Machine-learning estimates, not calculations

compound & symmetry & case & theory & remark & result \\
\hline
2H-MoS2 & P63/mmc & Ga on Mo's site next to Sn on Mo's site & ML-estimated HSE06 hybrid DFT & - & binding energy E_b for Fermi level in the middle of the gap (isolated defects minus complex) -0.22 eV \\
hexagonal La₂O₃ & - & Fe_La–V_O center & ML-HSE06 hybrid DFT & shallow levels aren't counted & charge-state transition level (2-/3-) referenced to the VBM 4.82 eV \\